Estimated by a model fitted to DFT

Within estimated HSE06 hybrid DFT, the Ni-Li pair (Niᵢ–Liᵢ) in monoclinic hafnia in P2₁/c, no. 14 is found to have a binding energy for Fermi level at the host's own trapped hole's level (isolated defects minus complex) of -0.56 eV.